ML estimates for materials that may not exist.

Calculations on Fm-3m AgCl(100) on C2/c CaGa4O7(20-1) with ML-r²SCAN+rVV10 with HSE06 band edges yield a valence band offset (AgCl relative to CaGa4O7) of 1.2 eV.

With ML-DFT-r2SCAN, we obtain for the ZnIr2Sn7(411) surface in I4/mmm a workfunction of 4.3 eV.

Calculations on NaZrSi7TeH15O9 in P21 with ML-r²SCAN+rVV10 yield an estimated electronic band gap of 3.4 eV.

With ML-r²SCAN0, we obtain for Ge7RuF32 in I-43m (remark: without LO-TO splitting) an ω_max(Γ) of 836 cm⁻¹.

With ML-r²SCAN with HSE06 band edges, we obtain for N incorporated on the O sublattice (NO) in magnesium metaphosphate in C2 (in the growth that favours it most) (remark: further charges may be stable) a defect formation energy E^f for a mid-gap Fermi level of 1.4 eV.

Calculations on TiRuRhSb in I-4m2 with ML-vdW-DF3-opt2 yield an enthalpy of formation of -0.6 eV/atom.

Calculations on Se at infinite dilution in face-centered cubic magnesium metal with ML-DFT-r2SCAN yield a solution energy relative to the elemental solute of -0.8 eV.

Calculations on AuSn/a-SiO2 with ML-DFT-r2SCAN (remark: a learned potential made the glass; this method failed a lab check) yield a Φm,eff of 4.2 eV.

With ML-HSE06 + SOC, we obtain for the SiGe (Ge content 71.875%)–Ge heterointerface (substrate: GaAs(110)) (remark: this method failed a lab check) a valence band offset (Si0.28125Ge0.71875 relative to Ge) of -0.2 eV.

Calculations on LiLaSeS in C2221 with ML-DFT-r2SCAN yield an effective hole mass of 0.9 m_0.

With ML-r²SCAN with HSE06 band edges, we obtain for Al on Ti's site in TiO2 in C2/m (in the growth that favours it most) (remark: further charges may be stable) a defect formation energy E^f for a mid-gap Fermi level of 0.7 eV.

Calculations on ZrTaMn4 in P42/mmc with ML-r²SCAN+rVV10 yield an estimated electronic band gap of 0.0 eV.

With ML-DFT-r2SCAN, we obtain for amorphous 56HfO2·23ZrO2·21SiO2 (remark: a learned potential made the glass) a dielectric constant κ (static) of 16.

Calculations on the TaPd3/In2AsP (110) interface with ML-r²SCAN with HSE06 band edges (remark: this method failed a lab check) yield an electron barrier height of 0.0 eV.

With ML-DFT-r2SCAN, we obtain for B5As2PS3 in Pmm2 an εs of 8.

With ML-DFT-r2SCAN, we obtain for Ti3Ga on SiGe(001) an interfacial energy of 0.1 J/m^2.

With ML-DFT-r2SCAN, we obtain for U2SbSe in R-3m a rigidity modulus of 35 GPa.

Calculations on Ti6InSi in P-6m2 with ML-DFT-r2SCAN yield a bulk modulus of 124 GPa.

Calculations on amorphous As27B6Se67 with ML-r²SCAN+rVV10 (remark: a learned potential made the glass) yield a density ρ of 4.2 g/cm3.

Calculations on amorphous Bi41As17Se42 with ML-DFT-r2SCAN (remark: a learned potential made the glass) yield a dielectric constant κ (static) of 29.

With ML-r²SCANh, we obtain for Sr4V2S9 in I-4 an electronic contribution to the dielectric constant of 5.6.

With ML-r²SCAN+rVV10, we obtain for Ca5P4 in Cmce (at 300 K) a lattice thermal conductivity κ_pure of isotopically pure material of 3.1 W m⁻¹ K⁻¹.

With ML-r²SCAN+U, we obtain for SrMoSiO5 in C2/c an estimated electronic band gap of 0.8 eV.

Calculations on the SrZr0.75Ge0.25O3–KTaO3 heterointerface (substrate: Ba0.5Ca0.5Zr0.75Ti0.25O3(001)) with an ML model of a dielectric-dependent hybrid + SOC (remark: this method failed a lab check) yield a conduction band offset (KTaO3 relative to SrZr0.75Ge0.25O3) of -2.1 eV.